Estimated by a model fitted to DFT

Formula & Space group & Case & Theory & E$_{bind}$ for Ca$_{Mg}^{0}$ + Ge$_{Mg}^{0}$ ⇌ (Ca$_{Mg}$–Ge$_{Mg}$)$^{0}$ (isolated defects minus complex) [eV] \\
\hline
MgO & Fm-3m & Ca on Mg's site next to Ge on Mg's site & surrogate HSE06 & 0.14 \\